Learned estimates of DFT results for known or invented materials.

When a-Hf0.69Si0.2Al0.11O1.945 is calculated with ML-r2SCAN+rVV10 (remark: a learned potential made the glass), the formation energy is -3.5 eV atom⁻¹.
We ran ML-r²SCAN on Er3Al3Ga8 in Immm and found that its rigidity modulus is 41 GPa.
We ran ML-r²SCAN on ScRh3Ge2 in #194 and found that its predicted electronic band gap is 0.0 eV.
We ran ML-r²SCAN on BeZnSn2As4 in #82 and found that its effective mass of electrons is 0.11 m_0.
When Sr3PtCu3 in #12 is calculated with ML-r²SCAN, the bulk modulus is 41 GPa.
When β-Al0.5In0.25Ga1.25O3/β-AlGaO3 (substrate: β-Al0.25In0.5Ga1.25O3(010)) is calculated with an ML model of a dielectric-dependent hybrid+SOC (remark: this method failed a lab check), the conduction band offset (β-AlGaO3 relative to β-Al0.5In0.25Ga1.25O3) is 0.7 eV.
We ran an ML model of a learned potential on a-GeTaTiOxNy (Ge:Ta:Ti = 88:8:4, O:N = 71:29) and found that its dens. is 4.2 g cm⁻³.
When V as a dilute alloying solute in Ca (calcium metal) in #229 is calculated with ML-r²SCAN, the E_sol relative to the pure solute element is 1.2 eV.